At the ML-DFT-HSE06 level, monoclinic Mg2Si2AsSb3 (C2, monoclinic) shows an electronic dielectric constant of 10.2.

At the ML-DFT-r2SCAN level, a (01-11) slab of trigonal Sr24CeHf5O36 (P-3, trigonal) (from the bulk band edges) shows an E_vac − E_VBM of 3.97 eV.